Surrogate-model predictions

3C-SiC in F-43m, Al on Si's site next to Ge on Si's site | estimated HSE06 hybrid DFT (remark: shallow levels aren't counted) | acceptor ionization energy (-1/0): 0.26 eV
corundum (aluminum(III) oxide), Ge(Al)–Sn(Al) complex | surrogate HSE06 hybrid DFT | pairing energy (isolated defects minus complex) for E_F at midgap: -0.45 eV
gallium monoarsenide, F(As)–Si(As) complex | ML-predicted HSE06 hybrid DFT | pairing energy (isolated defects minus complex) for F(As)⁰ + Si(As)⁻¹ → (F(As)-Si(As))⁻¹: 0.24 eV
gallium mononitride, I(N)–K(i) complex | estimated HSE06 hybrid DFT (remark: shallow levels aren't counted) | (+1/+3) thermodynamic transition level above the valence band edge: 2.47 eV
monoclinic HfO2 in P21/c, La on Hf's site next to Si on O's site | ML-estimated HSE06 hybrid DFT | pairing energy (isolated defects minus complex) for La(Hf)⁻¹ + Si(O)⁻¹ → (La(Hf)-Si(O))⁻²: 0.24 eV
gallium sesquioxide in C2/m, I(i) diffusion, β-phase, 3+ charge state | ML-predicted HSE06 hybrid DFT | migration barrier: 1.06 eV
zirconium(IV) oxide in P2_1/c, Zn(i) diffusion, monoclinic, 2+ charge state | ML-predicted r2SCAN meta-GGA | migration barrier: 2.22 eV
zinc monoselenide, Al(Zn)–P(Zn) complex | ML-predicted HSE06 hybrid DFT | pairing energy (isolated defects minus complex) for Al(Zn)⁺¹ + P(Zn)⁺¹ → (Al(Zn)-P(Zn))⁺²: -0.15 eV